Machine-learning estimates, not calculations

Formula; Functional; Remark; Work of separation W_sep [J m⁻²]
Pm-3m YMg(110) deposited on I-42d CuBS2(101); ML-estimated r²SCAN+rVV10; this method failed a lab check: work of separation; 2.28
Pa-3 ZnSe2(110) on R-3m RbTmS2(10-14); ML-estimated r²SCAN+rVV10; -; 0.58
Fd-3m LaRu2(111) deposited on P6_3/mmc Os(10-11); ML-estimated r²SCAN+rVV10; -; 3.95
R-3m RbErO2(0001) deposited on R-3m NaYS2(0001); ML-estimated r²SCAN+rVV10; -; 1.02
P6_3/mmc Hf(0001) deposited on Pnma PbBr2(001); ML-estimated r²SCAN+rVV10; this method failed a lab check: work of separation; 1.83
Cmcm V2B3(010) deposited on F-43m ZnTe(110); ML-estimated r²SCAN+rVV10; this method failed a lab check: work of separation; 2.1
Pm-3m PdCu3(111) on F-43m AlSb(100); ML-estimated r²SCAN+rVV10; this method failed a lab check: work of separation; 1.96
Pm-3m TbMg(100) on Cmcm InPO4(011); ML-estimated r²SCAN+rVV10; this method failed a lab check: work of separation; 3.82
C2/m Nb6C5(110) deposited on Pmmn Cu3Ge(001); ML-estimated r²SCAN+rVV10; -; 2.87
I4_1/amd Sn(110) deposited on R-3m PtCoO2(0001); ML-estimated r²SCAN+rVV10; -; 4.13
R-3c AlF3(01-12) deposited on Fm-3m SrS(100); ML-estimated r²SCAN+rVV10; -; 0.47
Pmmn RuB2(001) on P3121 GaPO4(0001); ML-estimated r²SCAN+rVV10; this method failed a lab check: work of separation; 2.29